Approximate values from a learned model for possibly hypothetical materials (not simulated directly)

Calculations on CuHg4Rh3O10 [I4/mcm] with ML-r2SCAN meta-GGA yield a G of 45 GPa.